{"formula": "Li2ZnSiSe4", "sg": "I-4, tetragonal", "xc": "ML-r²SCAN", "average electron effective mass [m_0]": 0.54}
{"formula": "Ga3Si2O7(OH)3", "sg": "P-1, triclinic", "xc": "ML-r²SCAN", "average electron effective mass [m_0]": 0.41}
{"formula": "C3H5KN2O5", "sg": "Pnnm, orthorhombic", "xc": "ML-r²SCAN+rVV10", "average electron effective mass [m_0]": 5.9}
{"formula": "Zr2CoIrSb2", "sg": "I-42d, tetragonal", "xc": "ML-r²SCAN", "average electron effective mass [m_0]": 1.67}
{"formula": "SrW2RuO7", "sg": "P21/c, monoclinic", "xc": "ML-r²SCAN", "average electron effective mass [m_0]": 3.2}
{"formula": "Ra3Zr2MoO9", "sg": "C2/m, monoclinic", "xc": "ML-r²SCAN+U", "average electron effective mass [m_0]": 0.81}
{"formula": "Na3SCl", "sg": "Pm-3m, cubic", "xc": "ML-r²SCAN", "average electron effective mass [m_0]": 0.32}
{"formula": "Ti3V2FeS3O18", "sg": "I-4, tetragonal", "xc": "ML-r²SCAN+U", "average electron effective mass [m_0]": 9.8}
{"formula": "C5H9NS2", "sg": "P-1, triclinic", "xc": "ML-r²SCAN+rVV10", "average electron effective mass [m_0]": 2.9}
{"formula": "NaLiBe3O4", "sg": "I4/m, tetragonal", "xc": "ML-r²SCAN", "average electron effective mass [m_0]": 0.57}
{"formula": "GeBPO5", "sg": "C2/c, monoclinic", "xc": "ML-r²SCAN+rVV10", "average electron effective mass [m_0]": 1.40}
{"formula": "C4H2N2IrO5S", "sg": "P21, monoclinic", "xc": "ML-r²SCAN+rVV10", "average electron effective mass [m_0]": 14.1}
{"formula": "Ga2OSe2", "sg": "I4/m, tetragonal", "xc": "ML-r²SCAN", "average electron effective mass [m_0]": 0.29}
{"formula": "Ge8H6SrPbO8", "sg": "P-1, triclinic", "xc": "ML-r²SCAN+rVV10", "average electron effective mass [m_0]": 1.27}
{"formula": "C19H14O3", "sg": "P-1, triclinic", "xc": "ML-r²SCAN+rVV10", "average electron effective mass [m_0]": 7.4}
{"formula": "GeSnO3", "sg": "R-3, rhombohedral", "xc": "ML-r²SCAN+rVV10", "average electron effective mass [m_0]": 0.88}
{"formula": "CaIr2Ta2O9", "sg": "P63mc, hexagonal", "xc": "ML-r²SCAN", "average electron effective mass [m_0]": 2.45}
{"formula": "C7H4N3STl", "sg": "P-1, triclinic", "xc": "ML-r²SCAN+rVV10", "average electron effective mass [m_0]": 3.8}
{"formula": "PrGeBO5", "sg": "P31", "xc": "ML-r²SCAN", "average electron effective mass [m_0]": 0.55}
{"formula": "CaZn2Te2", "sg": "Pnma, orthorhombic", "xc": "ML-r²SCAN+rVV10", "average electron effective mass [m_0]": 0.43}
{"formula": "BaMn(PO4)ClBr", "sg": "P21/c, monoclinic", "xc": "ML-r²SCAN+U", "average electron effective mass [m_0]": 5.6}
{"formula": "KSiF5", "sg": "Imm2, orthorhombic", "xc": "ML-r²SCAN", "average electron effective mass [m_0]": 0.62}
{"formula": "Ca8Np4Co3BiO24", "sg": "Fm-3m, cubic", "xc": "ML-r²SCAN+U", "average electron effective mass [m_0]": 8.7}
{"formula": "Mn2Mo2O7", "sg": "Cmcm, orthorhombic", "xc": "ML-r²SCAN+U", "average electron effective mass [m_0]": 2.9}